La2NiV4Sb3 (P-4m2, tetragonal) | ML-DFT (r2SCAN) | enthalpy of formation -0.6 eV/atom